Estimated by a model fitted to DFT

According to ML-estimated HSE06, the Sr_Hf-Ni_i pair in monoclinic HfO2 in P21/c (remark: shallow levels aren't counted) has a ε(0/-1) above the valence band maximum of 2.76 eV.

According to surrogate HSE06, the Ag_Al-Mn_Al complex in wurtzite AlN (remark: shallow levels aren't counted) has a transition level for 0/-1 relative to the VBM of 1.72 eV.